Estimated by a model fitted to DFT

compound; method; remark; W_sep [J m-2]
rhombohedral Bi(01-15)/tetragonal Ba2TiSi2O8(100) interface; ML-predicted r2SCAN+rVV10; this method failed a lab check: work of separation; 0.39
hexagonal BaAg5(0001)/rhombohedral MgTiO3(0001) interface; ML-predicted r2SCAN+rVV10; this method failed a lab check: work of separation; 1.26
bcc W(110)/rhombohedral KPrO2(10-14) interface; ML-predicted r2SCAN+rVV10; this method failed a lab check: work of separation; 0.93
tetragonal TaO2(110)/cubic Si(100) interface; ML-predicted r2SCAN+rVV10; this method failed a lab check: work of separation; 1.88
tetragonal HfH2(112)/MAX-phase Ti2AlN(10-10) interface; ML-predicted r2SCAN+rVV10; -; 1.64
C15 HfMo2(111)/monoclinic ScNbO4(010) interface; ML-predicted r2SCAN+rVV10; this method failed a lab check: work of separation; 2.27
P63/mmc Ru(10-11) on P21/c MoO2(010); ML-predicted r2SCAN+rVV10; -; 2.6
orthorhombic Ni3B(011)/zinc-blende AlSb(110) interface; ML-predicted r2SCAN+rVV10; this method failed a lab check: work of separation; 2.65
tetragonal Sn(100)/rhombohedral Ag3AsSe3(11-20) interface; ML-predicted r2SCAN+rVV10; this method failed a lab check: work of separation; 0.74
hexagonal NbN(10-12)/cubic SrMg(111) interface; ML-predicted r2SCAN+rVV10; -; 2.71
Pb(001)/CrB-type TaB(111); ML-predicted r2SCAN+rVV10; this method has passed no lab check, and failed one on pairs that react; 1.82
F-43m BAs(111)B on Fm-3m ThO2(111); ML-predicted r2SCAN+rVV10; -; 1.07
rhombohedral Bi4Se3(0001)/trigonal PtSe2(0001) interface; ML-predicted r2SCAN+rVV10; -; 0.39
orthorhombic Nb3B4(101)/hexagonal Ti5Si3(10-10) interface; ML-predicted r2SCAN+rVV10; -; 4.87
rhombohedral RbSmSe2(10-14)/monoclinic SrBi2O4(100) interface; ML-predicted r2SCAN+rVV10; -; 0.37
orthorhombic Rb2Se3(110)/fluorite CaF2(111) interface; ML-predicted r2SCAN+rVV10; -; 0.3
P4/mmm PdHg(110) on Pm-3m KMgH3(110); ML-predicted r2SCAN+rVV10; this method failed a lab check: work of separation; 1.11
Pm-3m TiRe(100) on Pm-3n Nb3Ge(100); ML-predicted r2SCAN+rVV10; -; 5.63
hexagonal Ru(10-10)/trigonal CaSb2O6(10-12) interface; ML-predicted r2SCAN+rVV10; this method failed a lab check: work of separation; 1.85
Fm-3m YH2(110) on Fm-3m Pt(111); ML-predicted r2SCAN+rVV10; -; 3.26
tetragonal ZrAl3(101)/fcc Al(110) interface; ML-predicted r2SCAN+rVV10; -; 2.3
hexagonal Pm(0001)/monoclinic LuNbO4(22-1) interface; ML-predicted r2SCAN+rVV10; this method failed a lab check: work of separation; 1.9
P63/mmc Tc(10-11) on Pnma Cr3C(011); ML-predicted r2SCAN+rVV10; -; 5.59
fcc Pd(100)/cubic Ir3Ge7(100) interface; ML-predicted r2SCAN+rVV10; -; 3.72